Surrogate-model predictions for materials that may not exist

When a (10-11)-oriented Sr4BiO6 surface in R-3c, #167 is calculated with ML-r²SCAN, the surface energy γ is 0.65 J/m2.